- IrRu₂V [No. 1]: ML-r²SCAN σ_abs/V for a small spherical nanoparticle in water at λ = 400–700 nm 5.73 μm²/μm³
- LaGa(PO4)2 [I-4m2]: ML-r²SCAN valence-band density-of-states effective mass 4.5 m_0
- Sn₅Ga₂Sc₅ [No. 12]: ML-r²SCAN unscreened Drude plasma energy 2.96 eV
- Ga₂V₂MnAsO₁₁ [No. 1], (010) surface plane, from the bulk band edges: ML-HSE electron affinity 5.32 eV
- NiWSiO6 [P1]: ML-r²SCAN+U mean-field critical temperature 14.0 K
- Cr₃Ti₅O₁₂F [No. 4]: ML-HSE αel 33.1 Å³ per formula unit
- Au₄Cu₂S₅ [No. 63]: ML-r²SCAN refractive index 3.27
- W₂BiCsO₈ [No. 15]: ML-r²SCAN refractive index 2.15